Estimated by a model fitted to DFT

We ran estimated HSE06 on As substituting P and migrating via a P vacancy in the +3 charge state in GaP (zinc-blende) and found that its activation energy for migration is 2.35 eV.

We ran surrogate HSE06 on tellurium on the oxygen site beside an Al_Hf substitution in polar orthorhombic HfO2 and found that its defect-pair binding energy for Al_Hf(+1) + Te_O(+6) → Al_Hf–Te_O(+7) is 3.63 eV.

When a Se_As substitution next to a missing As atom in zinc-blende GaAs (F-43m) is calculated with estimated HSE06, the pair binding energy (Se_As(+1) + v_As(+1) → Se_As–v_As(+2)) is -0.04 eV.

When one O atom in an interstitial position and substitutional O on the Si site on neighbouring sites in diamond cubic Si is calculated with ML-HSE06, the fixed-charge binding energy for O_Si(0) + O_i(0) → O_Si–O_i(0) is 1.31 eV.

We ran estimated HSE06 on B on Si's site next to O on Si's site in 4H-SiC (remark: shallow levels aren't counted) and found that its location of ε(0/-1) above the valence band edge is 1.82 eV.

We ran surrogate r2SCAN on Nb(i) [+2] in Si3N4 (P63/m) (β-phase) and found that its hopping barrier for long-range diffusion is 1.24 eV.

When Be substituting for Sn and C on the Sn sublattice on neighbouring sites in rutile SnO2 (P42/mnm) is calculated with ML-HSE06 (remark: shallow levels aren't counted), the -1/-2 thermodynamic level (from VBM) is 1.83 eV.

When mobile interstitial Y carrying total charge +3 in diamond is calculated with estimated HSE06, the migration barrier is 2.73 eV.

We ran ML-estimated HSE06 on Be on Al's site next to Fe on Al's site in α-Al2O3 and found that its pair binding energy (Be_Al(-1) + Fe_Al(-2) → Be_Al–Fe_Al(-3)) is -0.73 eV.

We ran ML-HSE06 on the nearest-neighbour pair of Li at a site normally held by Zn and the Zr-on-Zn substitution in zincite (ZnO) and found that its binding energy (positive if they attract) (between neutral defects) is 3.51 eV.

When vacancy-mediated La_Al (V_Al partner) carrying total charge -3 in AlAs (F-43m) (zinc-blende) is calculated with ML-r2SCAN, the migration barrier is 2.34 eV.

We ran estimated DFT-HSE06 on a complex of an Al-for-Si substitution and vanadium at an interstitial site in quartz (SiO2) (P3_221, #154) and found that its binding energy (positive if they attract) (Al_Si(-1) + vanadium_i(0) → Al_Si–vanadium_i(-1)) is 0.33 eV.

We ran ML-estimated HSE06 on the B_Hf substitutional defect in the first coordination shell of an extra O atom between lattice sites in HfZrO4 (Pc) (an ordered alloy) and found that its fixed-charge binding energy (q = +2) is 1.63 eV.

We ran ML-predicted HSE06 on a complex of substitutional Cl on the N sublattice and a Be interstitial in wurtzite GaN (remark: shallow levels aren't counted) and found that its transition level above valence band (+4/+2) is 2.02 eV.

When O on the N sublattice with a single Cl interstitial as its nearest neighbour in wurtzite AlN is calculated with ML-HSE06, the pair binding energy at total charge 0 is 1.76 eV.

When Cd on the Co site paired with a Co vacancy in fluorite-type CoSi2 is calculated with surrogate r2SCAN, the migration barrier is 2.81 eV.

When a nearest-neighbor pair of an oxygen interstitial and substitutional silver on the gallium sublattice in β-Ga2O3 (C2/m) is calculated with ML-predicted HSE06 (remark: shallow levels aren't counted), the thermodynamic -2/-4 level above the valence band is 3.87 eV.

When a nearest-neighbor pair of a missing Ge atom and Nb at a Ge site in rutile GeO2 is calculated with estimated HSE06, the complex binding energy for total charge 0 is 1.58 eV.

We ran estimated HSE06 on an interstitial Li atom and a single Si vacancy side by side in zinc-blende SiGe (F-43m) (an ordered alloy) (remark: shallow levels aren't counted) and found that its +1/0 transition level relative to the CBM (downward) is 1.08 eV.

When H in interstitial configuration in the +1 charge state in In2O3 (Ia-3) (bixbyite) is calculated with ML-estimated HSE06, the migration barrier is 0.86 eV.

We ran surrogate HSE06 on Ga at a site normally held by O next to one Cu atom in place of a host Al atom in rhombohedral LaAlO3 and found that its binding energy associated with Cu_Al(-1) + Ga_O(+4) → Cu_Al–Ga_O(+3) is 2.77 eV.

We ran ML-DFT-HSE06 on a pair made of K in an interstitial position and vanadium in an interstitial position in 2H-S2W and found that its association energy (Fermi level at the valence band maximum, positive means attraction) is -0.95 eV.

When the La_B-Se_As pair in cubic BAs (F-43m) is calculated with surrogate HSE06, the complex binding energy for total charge -1 is 0.65 eV.

When the Cl-on-O substitution and an empty O lattice site side by side in anatase TiO2 is calculated with ML-HSE06, the fixed-charge binding energy for Cl_O(+3) + v_O(+2) → Cl_O–v_O(+5) is -0.1 eV.

We ran ML-predicted HSE06 on the nearest-neighbour pair of Ni occupying one Ca site and a single C interstitial in fluorite CaF2 and found that its charge-conserving binding energy for Ni_Ca(0) + C_i(0) → Ni_Ca–C_i(0) is 1.61 eV.

We ran ML-r2SCAN on Re on interstitial sites in charge state +2 in SrTiO3 (I4/mcm) (tetragonal) and found that its migration energy is 2.42 eV.

When the Ca_Mg-La_Mg pair in rock-salt MgO is calculated with surrogate HSE06, the neutral binding energy is 0.06 eV.

We ran ML-predicted HSE06 on the B-on-Zr substitution next to one Cl atom in place of a host O atom in monoclinic ZrO2 and found that its neutral complex dissociation energy is 5.93 eV.